Values estimated by a neural network for real and hypothetical materials (not calculations).

With ML-HSE06, we obtain for KIr(PO4)2 in R-3, #148 a predicted E_gap of 1.33 eV. With ML-HSE06, we obtain for CrZr3S8 in R-3m, #166 a predicted E_gap of 0.00 eV. With ML-HSE06, we obtain for Tl4PuO5 in I4 a predicted E_gap of 2.21 eV. With ML-HSE06, we obtain for KPrTe4 in P4/nbm, #125 (remark: 4f levels left out) a predicted E_gap of 0.77 eV. Calculations on MnGa15As15Se in R3m, #160 with ML-HSE06 yield a predicted E_gap of 1.23 eV. With ML-HSE06, we obtain for LiAg7RuO8 in Fm-3m a predicted E_gap of 0.00 eV. Calculations on KTl2WF6 in C2/m, #12 with ML-HSE06 yield a predicted E_gap of 1.51 eV. Calculations on MnAs4 in C2/m with ML-HSE06 yield a predicted E_gap of 0.00 eV. Calculations on Sr8LuSb3O16 in I-42m with ML-HSE06 yield a predicted E_gap of 1.73 eV. With ML-DD-r²SCANH with spin-orbit coupling, we obtain for Y2Be2SiO7 in P-6, #174 a predicted E_gap of 7.79 eV. With ML-HSE06, we obtain for Co2LiRh3S8 in P4332 a predicted E_gap of 1.49 eV. Calculations on SrLu2As2O7 in R32, #155 with ML-HSE06 yield a predicted E_gap of 5.00 eV. Calculations on Na2Zr3O7 in P-3, #147 with ML-HSE06 yield a predicted E_gap of 5.45 eV. With ML-HSE06, we obtain for (VH4)2C2O4·H2O in P21212, #18 a predicted E_gap of 3.61 eV. With ML-HSE06, we obtain for Ca2Al2Ge2Te in P3m1, #156 a predicted E_gap of 0.28 eV. Calculations on C8H10Br4O2 in P21/c, #14 with ML-HSE06 yield a predicted E_gap of 4.61 eV. With ML-HSE06, we obtain for NaGaHfCl6 in P-6m2, #187 a predicted E_gap of 3.71 eV. With ML-HSE06, we obtain for Co2Al2As3P in C2 a predicted E_gap of 0.06 eV. Calculations on KAgCdSe2 in C2/m, #12 with ML-HSE06 yield a predicted E_gap of 1.32 eV. With ML-HSE06, we obtain for Sc2Zn3In in Fmmm a predicted E_gap of 0.00 eV. With ML-HSE06+D3, we obtain for Sc8Se3S9 in P-1 a predicted E_gap of 1.90 eV. With ML-HSE06, we obtain for Ti4RuS8 in C2/m a predicted E_gap of 0.00 eV. Calculations on LuNbC2 in P63/mmc, #194 with ML-HSE06 yield a predicted E_gap of 0.00 eV. With ML-GW (G₀W₀@HSE06), we obtain for CaBaSbF in Cm, #8 a predicted E_gap of 2.27 eV.